- Rb2KTlCl4 (space group P2/m): ML-r2SCAN+rVV10 hole effective mass 3.5 m₀
- K2LiTlF6 (space group Fm-3m): ML-DFT-r2SCAN hole effective mass 3.4 m₀
- Ba2B2O5 (space group P3_221): ML-DFT-r2SCAN hole effective mass 4.4 m₀
- ZrO2NH2Br (space group P-1): ML-r2SCAN+rVV10 hole effective mass 2.48 m₀
- Ca3(OH)2F4 (space group Pnnm): ML-DFT-r2SCAN hole effective mass 11.0 m₀
- HfAs3Pb5Br9O11 (space group Ama2): ML-r2SCAN+rVV10 hole effective mass 2.55 m₀
- FrK6Tl2TeCl7 (space group Cmcm): ML-r2SCAN+rVV10 hole effective mass 1.34 m₀
- Ba3As2S6 (space group C2/m): ML-r2SCAN+rVV10 hole effective mass 1.32 m₀
- filled skutterudite ThRu4P12: ML-DFT-r2SCAN hole effective mass 0.281 m₀
- NaScSn2Cl8 (space group P2/m): ML-r2SCAN+rVV10 hole effective mass 1.20 m₀
- Ag2HgIBr3 (space group Cm): ML-r2SCAN+rVV10 hole effective mass 1.30 m₀
- Bi3AsO7 (space group P-1): ML-DFT-r2SCAN hole effective mass 2.83 m₀
- CsRbSnF6 (space group P312): ML-DFT-r2SCAN hole effective mass 29.1 m₀
- K4Er(P3O9)2Cl·3H2O (space group P6_3/m): ML-DFT-r2SCAN hole effective mass 16.2 m₀
- Na2(BH4)Cl (space group I4_1/a): ML-r2SCAN+rVV10 hole effective mass 6.0 m₀
- C13F9ClN2O4 (space group I-4): ML-r2SCAN+rVV10 hole effective mass 11.0 m₀